{"compound": "La3Cu3Bi4", "space_group": "I-43d, cubic", "method": "ML-r²SCAN+rVV10", "maximum ωLO(Γ) [cm⁻¹]": 161}
{"compound": "GdErV6B8O24", "space_group": "P-1, triclinic", "method": "ML-r2SCAN", "maximum ωLO(Γ) [cm⁻¹]": 1429}
{"compound": "Sr2NiHfO5", "space_group": "Cmc2_1, orthorhombic", "method": "ML-r2SCAN", "maximum ωLO(Γ) [cm⁻¹]": 685}
{"compound": "Y6In4Mo5O30", "space_group": "P2_1/m, monoclinic", "method": "ML-r2SCAN", "maximum ωLO(Γ) [cm⁻¹]": 957}